A fitted model's guesses for real and hypothetical materials (not simulated directly):

According to ML-r2SCAN+rVV10 with HSE06 band edges, a hexagonal MgTe(10-10)/cubic ScAuSn(110) heterostructure has a VBM of MgTe relative to ScAuSn of -2.0 eV. According to ML-r2SCAN+rVV10, the (001) Al2Fe2Se5 surface (Cm) has an ionization potential (IP) of 4.5 eV. At the ML model of the study of adsorption in HSE06 (starting from r2SCAN's structures) level, the (10-12) HfPt2Sb surface (P6_3/mmc) shows an E_ads of OH (HSE06) of -1.3 eV. According to ML-r2SCAN with HSE06 band edges, the point defect O_i in AlPO4 (I4_1/amd) (growth conditions giving the lowest defect formation energy) (remark: further charges may be stable) has a midgap formation energy of 4.1 eV. According to ML-DFT-HSE06, Mo8RuHg6Ag16NaO32 (C2) has an estimated bandgap energy of 0.7 eV. At the ML-DFT-r2SCAN level, Cs2Pr3Zn4Ga2Ag (P-1) shows a G of 13 GPa. According to ML-r2SCAN, quasi-harmonic to first order, MgNiV4O12 (C2) has an αV/3 at 300 K (r2SCAN) of 6 ppm/K. According to ML-DFT-HSE06, AlPrO3 (Pnma) has an ε(0) of 21. At the ML-r2SCAN on a learned potential's paths level, interstitial sulfur diffusion in Ti4CdS8 (R-3m) (path: the easiest) shows a migration energy barrier of 0.5 eV. At the ML-DFT-HSE06 level, Ir4Bi7Ag4BaO14 (F-43m) shows an estimated bandgap energy of 0.0 eV. According to ML-DFT-r2SCAN, a-SiO2/(V,Ti)Ox/a-HfO2 (V:Ti = 75:25 in the interlayer) (remark: a learned potential made the glass; this method failed a lab check; the HfO2 is largely crystalline) has a ΔVth of -0.22 V. According to ML-r2SCAN with HSE06 band edges, the point defect Pd_Sn in SnZnCu2S4 (Pmn2_1) (remark: further charges may be stable) has an acceptor level (0/−) above Ev of 0.5 eV.